Machine-learning estimates, not calculations

* monoclinic HfO2, Co_i-Mn_i pair: surrogate HSE06 (remark: shallow levels aren't counted) transition level above valence band (0/-1) 4.52 eV
* zinc-blende SiC, B on the C sublattice as a nearest neighbour of a single Bi atom replacing C: ML-predicted HSE06 (remark: shallow levels aren't counted) thermodynamic +1/0 level above the valence band 0.84 eV